Estimates, from a fitted model

Columns: ML-estimated atomic volume [Å³]; ML-estimated Debye temperature [K]; ML-estimated formation enthalpy [eV atom⁻¹]; ML-estimated total thermal conductivity [W/(cm K)]; ML-estimated elastic modulus [gigapascals]
Zn0.19Cd0.81S 24.1 232 -0.8 0.055 54
Sm4Ge2Se3O7 16.44 336 -2.8 0.0223 125
LaS4 23.6 269 -1.4 0.0172 54
Rb3FeCu3Br11 29.9 131 -1.1 0.0071 18.3
Na4Li2H18PdI2O20 9.91 354 -1.1 0.0111 40.9
Ba2NbO5 17.36 307 -3.1 0.0160 89
RuBF6 12.46 274 -2.3 0.0251 34.0
Li2FeF5·H2O 10.03 437 -2.4 0.0242 63
Pr2As3Au 23.3 249 -1.1 0.0250 104
Tb0.3Nd0.7Sb 30.8 234 -1.3 0.091 90
K2H2OsO5 13.82 243 -1.4 0.0153 37.8
HP2 17.98 263 0.02 0.066 22.4
P0.5Au1.5S3 23.6 148 -0.08 0.0221 27.4
Y3AgGeSe7 23.7 237 -1.4 0.0081 73
LuZn3B 15.07 333 -0.38 0.273 147
Cs2TiC2I10 41.3 95.7 -0.55 0.00484 12.0